Values estimated by a neural network for known or invented materials (not calculations)

formula & symmetry & system & functional & Em [eV] \\
\hline
Ta2BaO6 & P4/m & vacancy-mediated tantalum self-diffusion, ion charge: 3, path: the easiest & ML-HSE06 on a learned potential's paths & 2.90 \\